Every entry in this file is a machine-learned estimate of what the listed functional would return, not a calculated or measured result. Some random noise has been added.

For reference, the ML-predicted r2SCAN best-site segregation energy for the Fe interstitial at the junction of Pd and Si(110) (remark: an idealized interface) is -2.3 eV.
We report the ML-predicted r2SCAN segregation energy for a single Ti interstitial in the interfacial region of Hf5Ge3 (Mn5Si3 type)/Si(110) (remark: an idealized interface) as -2.5 eV.
Next is the O interstitial at the interface that Si(110) forms with Zr3Cu4Si2 (relaxed from COD 1539121) (remark: an idealized interface), where ML-predicted r2SCAN puts the best-site segregation energy at about -1.3 eV.
Going by ML-predicted r2SCAN, the dopant segregation energy for the Pd interstitial at the interface of Si(110) with an overlayer of Er (remark: an idealized interface) should be about -2.3 eV.
Going by ML-predicted r2SCAN, the segregation energy (energy change on moving the dopant from inside the semiconductor to its most stable interface site) for an interstitial Cu atom at the buried interface of amorphous Ta0.9Nb0.1O2.5-covered Si(001) (remark: an idealized interface; a learned potential made the glass) should be -0.36 eV.
With ML-predicted r2SCAN, the best-site segregation energy (interface minus semiconductor interior) for one Ti atom in an interstitial position at the buried interface of PdCu3 (relaxed from COD 5910109)-covered Si(110) (remark: an idealized interface) is -2.3 eV.
Estimated interfacial segregation energy (energy at the preferred interface site, taking the semiconductor interior as zero) for one Zn atom in place of a host Si atom at the interface of IrGe on SiGe(110) (remark: an idealized interface) (ML-predicted r2SCAN): about -1.3 eV.
The ML-predicted r2SCAN value of the bulk-to-interface segregation energy for In on a host lattice site at the interface that SiGe3(001) forms with amorphous Dy0.6Hf0.4O1.7 (remark: an idealized interface; a learned potential made the glass) is -0.5 eV.
In the case of the vanadium interstitial at the plane of contact between amorphous Ga2O3 and Si3Ge(001) (remark: an idealized interface; a learned potential made the glass), the interface segregation energy (referenced to the dopant inside the semiconductor, negative if the best interface site attracts it) from ML-predicted r2SCAN is about -3.6 eV.
The bulk-to-interface transfer energy (dopant energy at the best interface site minus that in the semiconductor) that ML-predicted r2SCAN assigns to the HfGa3 (relaxed from COD 1522705)/Si(110) heterointerface hosting the N-on-Si substitution (remark: an idealized interface) is -2.7 eV.
For substitutional Al at the Si(111) face beneath a layer of Gd5Si3 (remark: an idealized interface), we find the ML-predicted r2SCAN segregation energy (negative when the best interface site is more stable than a site inside the semiconductor) to be -0.9 eV.
ML-predicted r2SCAN puts the segregation energy per dopant atom for an extra O atom between lattice sites located at the Ge(001)/YSi boundary (remark: an idealized interface) at about -1.90 eV.
